Surrogate-model predictions

| compound | theory | remark | interfacial work of separation [J/m^2] |
|---|---|---|---|
| TaN(11$\bar{2}$0) (P$\bar{6}$2m)/3C-Ag(100) interface | estimated r2SCAN+rVV10 | - | 1.6 |
| A15 Nb$_{3}$Au(100)/orthorhombic InPO$_{4}$(011) interface | estimated r2SCAN+rVV10 | this method failed a lab check: work of separation | 2.5 |
| tetragonal BaNb$_{4}$O$_{6}$(001)/tetragonal PbTiO$_{3}$(210) interface | estimated r2SCAN+rVV10 | this method failed a lab check: work of separation | 1.7 |
| Fd-3m HfMo2(110) on Pm-3m NbRh3(100) | estimated r2SCAN+rVV10 | - | 5 |